Q: What does ML-HSE06 hybrid DFT give for Bi2Mo2O9 (C2)?
A: The optical dielectric constant is 4.98.